* Ca3ScGaO6 (No. 160): ML-r2SCAN electron polaron mass 0.80 m₀